Estimates only: a machine-learned model predicted what each named method would give, and no value below is a calculation or measurement. Some random noise has been added.

Our ML-predicted HSE06 estimate of the defect binding energy (pair and separate parts all uncharged, positive means bound) for Ba substituting for Hf next to interstitial Mo in hafnon, HfSiO4 is 7.0 eV.
ML-predicted HSE06 | the nearest-neighbour pair of one Zr atom in an interstitial position and interstitial Cr in BAs | pair binding energy (neutral charge states, negative if unbound) | about 1.4 eV
The ML-predicted HSE06 pair binding energy (neutral charge states, negative if unbound) for interstitial W as a nearest neighbour of Nb occupying one Al site in α-Al2O3 is 2.6 eV.
Based on ML-predicted HSE06, the defect-pair binding energy (all species neutral, positive for attraction) for Br occupying one O site next to Cl at a site normally held by O in quartz-type GeO2 is estimated at -0.2 eV.
